Please note that all values here are machine-learned estimates of the indicated method's results, not actual calculations or measurements. Some random noise has been added.

For a film of Cd(0001) on B-terminated aluminium diboride-structured HfB2(0001) with aluminum impurities at 5.9e14 cm⁻² at the interface (remark: this method has passed no lab check, and failed one on pairs that react), the interfacial work of separation (both surfaces relaxed, impurity retained by the one that binds it more strongly) expected from ML-r2SCAN+rVV10 is about 2.0 J/m2.
If you need the E_bind (energy released on pairing) for neutral defects for the (C_{i} + Pt_{i}) complex in zincblende SiGe (F-43m, No. 216, ordered mixed crystal), ML-HSE06 hybrid DFT gives about 1.08 eV.
At the ML-HSE06 hybrid DFT level, the binding energy of the complex (neutral pair from neutral constituents, energy cost of separating the pair) for a nearest-neighbor Re(Ge)–Zr(i) pair in zinc blende Si0.5Ge0.5 (ordered alloy phase) is 2.5 eV.
Turning to TaPd2 on Ge(110) with the cobalt interstitial at the interface (remark: an idealized interface), the ML-r2SCAN meta-GGA segregation energy (minimum dopant energy over interface sites minus its energy within the semiconductor) amounts to -2.2 eV.
For reference, the ML-HSE06 hybrid DFT capture energy (drop in energy on adding one neutral interstitial to the neutral cluster) for a vacant site bordered by four P in substitutional positions in α-Ge with the Ti_i defect attached is about 2.85 eV.
For a system consisting of Nbᵢ–C_Ge in rutile germanium dioxide, the ML-HSE06 hybrid DFT binding energy (positive if they attract) (between neutral defects) is 4.0 eV.
Evaluating the attachment energy (one extra neutral interstitial joining a neutral cluster, positive if bound) for one cobalt atom in an interstitial position bound to a dopant-vacancy complex of composition AlV in diamond cubic Si (Fd-3m) with ML-HSE06 hybrid DFT gives about 2.85 eV.
Checked the ML-HSE06 hybrid DFT Eb (neutral defects, isolated defects minus complex) for an interstitial Nb atom complexed with an interstitial Sc atom (Nb_i–Sc_i) in zinc-blende aluminum arsenide and got 1.6 eV.
Checked the ML-HSE06 hybrid DFT pairing energy (energy released on pairing) for neutral defects for interstitial C next to interstitial vanadium in ceria (CeO2) (Fm-3m) and got about 2.4 eV.
The ML-r2SCAN meta-GGA value of the segregation energy per atom (most stable interface position minus a position inside the semiconductor) for one nickel atom in an interstitial position in the interfacial region of Y3Si5/SiGe(001) (remark: an idealized interface) is -1.2 eV.
Based on ML-r2SCAN meta-GGA, the segregation energy (energy change on moving the dopant from inside the semiconductor to its most stable interface site) for the Mg_Si substitutional defect at an interface site in the ZrAg/Si(001) stack (remark: an idealized interface) is estimated at -3.17 eV.
Modelling substitutional tellurium on the Ge site at the Mo3Si/Ge(110) interface (remark: an idealized interface) with ML-r2SCAN meta-GGA, one finds that the interface segregation energy (referenced to the dopant inside the semiconductor, negative if the best interface site attracts it) is -2.5 eV.
The association energy (energy released on pairing) for neutral pair from neutral constituents that ML-HSE06 hybrid DFT assigns to F on Ge's site next to interstitial Ta in zinc-blende SiGe (F-43m, an ordered alloy) is about 2.56 eV.
For the complex formed by substitutional P on the Si site and substitutional Al on the Ge site in zinc-blende GeSi (F-43m, no. 216, ordered alloy), the ML-HSE06 hybrid DFT association energy (positive means attraction) for neutral defects is 1.54 eV.
The relaxed film-substrate work of separation obtained with ML-r2SCAN meta-GGA for Be(0001) on rhombohedral MoB2-structured MoB2(10-14) with 2.9e14 atoms/cm² of nitrogen trapped beneath the film (remark: not checked against measurements) is 2.4 J/m2.
Estimated E_bind for neutral defects (positive if bound) for the O-Zr pair (Oᵢ–Zr(Cd)) in zinc-blende CdTe (F4̄3m, #216) (ML-HSE06 hybrid DFT): about 3.7 eV.
